| Crystal | Space group | System | Functional | Remark | Result |
|---|---|---|---|---|---|
| Rh3IrAl4 | Pmmm | - | ML-r2SCAN meta-GGA | - | plasma frequency 4.53 eV |
| lanthanum copper magnesium selenide LaCuMgSe3 | No. 11 | at T = 300 K | ML-r2SCAN meta-GGA | - | isotopically pure lattice thermal conductivity 1.75 W/(m K) |
| Ca2Mg2FeON3 | No. 156 | (01-13) face | ML-r2SCAN meta-GGA | - | surface energy 1.22 J/m2 |
| ZrGe on 3C-SiC(001) | - | - | ML-r2SCAN with HSE06 band edges | this method failed a lab check | electron barrier 0.37 eV |
| In0.625Al0.25Ga0.125As0.3125P0.6875/Zn0.9375Mg0.0625S0.125Se0.875 on GaAs(001) | - | - | ML-HSE06 + spin-orbit coupling | this method failed a lab check | electron barrier from the first layer into the second 0.04 eV |
| cubic NiAl (110) on orthorhombic Al2TiO5 (010) | - | - | ML-r2SCAN+rVV10 | this method failed a lab check | work of separation 0.86 J/m² |
| PbO (001)–Al (001) interface | - | - | ML-r2SCAN+rVV10 with HSE06 band edges | - | electron barrier 0.99 eV |
| amorphous Si83Y17 oxynitride with 16% N | - | - | ML-r2SCAN meta-GGA | a learned potential made the glass | formation energy -2.70 eV/atom |
| a-Fe–Nb–P (78 at.% Fe, 8 at.% Nb and 14 at.% P) | - | - | ML-r2SCAN meta-GGA | a learned potential made the glass | density 7.41 g/cm³ |
| CaRh3 intermetallic | No. 59 | (100) face | ML-r2SCAN meta-GGA | - | work function 3.68 eV |
| bismuth vanadium oxide BiVO4 | No. 15 | (11-2) face, from the bulk band edges | ML-r2SCAN meta-GGA | - | ionization energy 7.31 eV |
| ordered Cd0.5Zn0.5Se | No. 160 | Zn_i migration, ion charge: 2, path: the easiest | ML-HSE06 on a learned potential's paths | - | migration barrier 0.75 eV |